Provenance: each value below was estimated by a machine-learned model emulating the named method, and none was calculated or measured. Some random noise has been added.

The association energy for neutral pair from neutral constituents (positive if bound) for Hf on Mo's site next to interstitial Co in 2H-MoS2 (P63/mmc), according to ML-estimated DFT-HSE06, is 1.3 eV.
With the ML-estimated DFT-r2SCAN functional, the work of separation (relaxed separated slabs minus the joined interface, per unit area, with the impurity on its preferred side) for RuAl(110) deposited over 5.1 atoms/nm² of Si on β-gallia-structured Al₂O₃(100) (remark: not checked against measurements) works out to 0.1 J/m2.
The ML-estimated DFT-r2SCAN prediction for the solute segregation energy (energy with the dopant at its preferred interface site less that with it in the semiconductor) of the Ag_i defect at the plane of contact between La (fcc) and Si(001) (remark: an idealized interface) is -2.3 eV.
The work of separation after relaxation that ML-estimated DFT-r2SCAN assigns to Co(0001) deposited over 6.4 atoms/nm² of C on Ta-terminated tungsten carbide-structured TaN(101̄1) (remark: not checked against measurements) is about 4.74 J/m2.
With ML-estimated DFT-HSE06, the binding energy (positive if they attract) (between neutral defects) for the vacancy–beryllium complex (V_Si–Be_Si) in zincblende SiGe (chemically ordered alloy) is about 0.57 eV.
